Estimates, from a fitted model

ML-estimated direct band gap [eV]:
Rb2P2S6: 2.9
SrGeTe3: 0.72
La<sub>0.99</sub>Nd<sub>0.01</sub>WN<sub>3</sub>: 2.1
PSeBr: 2.4
Li2Ni2Te2Mo2O13: 3.3
Na<sub>3</sub>ErGeS<sub>5</sub>: 3.5
CsHf3AuCl16: 2.6
Na<sub>2</sub>HfGe<sub>2</sub>O<sub>7</sub>: 5.9
GaH<sub>9</sub>C<sub>3</sub>: 6.0
Co<sub>2.87</sub>Al<sub>0.13</sub>O<sub>4</sub>: 2.0
KHo<sub>2</sub>AgSe<sub>4</sub>: 2.1
Ga<sub>2</sub>Se<sub>2.96</sub>Te<sub>0.04</sub>: 2.2
Ca<sub>4</sub>Al<sub>16</sub>SiC<sub>6</sub>N<sub>12</sub>: 3.3
NiGa<sub>2</sub>Se<sub>4</sub>: 1.2
EuAg<sub>2</sub>Cl<sub>5</sub>: 2.3
Pnma Cu<sub>2</sub>H<sub>6</sub>C<sub>6</sub>N<sub>9</sub>Cl: 3.3